# ML estimates for known or invented materials (not first-principles results)

* Si₆H₆Br₂NiN₂S₂ (C2/c, #15), (100) facet, from the bulk band edges: ML-HSE E_vac − E_CBM 3.05 eV
* Sr2MgTl6Se6O18 (R-3m): ML-r2SCAN shifted to the HSE06 gap refractive index extrapolated to infinite wavelength 2.05